Machine-learning estimates, not calculations

Pm-3m YMg(100) on P-3m1 HfTe2(0001) by estimated r2SCAN+rVV10 → work per unit area to separate the interface into two free surfaces 1.62 J/m2
cubic LaCd(110)/hexagonal AgCoO2(10-10) junction by estimated r2SCAN+rVV10 (remark: this method failed a lab check: work of separation) → work per unit area to separate the interface into two free surfaces 2.68 J/m2
hexagonal TaB2(10-11)/cubic Ir3Ge7(110) junction by estimated r2SCAN+rVV10 → work per unit area to separate the interface into two free surfaces 2.39 J/m2
Pd(111) on rock salt-structured NaCl(001) by estimated r2SCAN+rVV10 (remark: this method failed a lab check: a work of adhesion's change between two substrates) → reversible work per unit area to separate the interface into two free surfaces 0.59 J/m2
Cr(110) on YB6(111) (calcium hexaboride structure) by estimated r2SCAN+rVV10 (remark: this method has passed no lab check, and failed one on pairs that react) → reversible work per unit area to separate the interface into two free surfaces 3.44 J/m2
Pm-3m SrTl(110) on P42/mnm IrO2(100) by estimated r2SCAN+rVV10 → work per unit area to separate the interface into two free surfaces 2.83 J/m2
tetragonal NbAs(001)/trigonal CaZn2P2(0001) junction by estimated r2SCAN+rVV10 (remark: this method failed a lab check: work of separation) → work per unit area to separate the interface into two free surfaces 2.96 J/m2
cubic HfW2(110)/orthorhombic GeSe(001) junction by estimated r2SCAN+rVV10 (remark: this method failed a lab check: work of separation) → work per unit area to separate the interface into two free surfaces 3.41 J/m2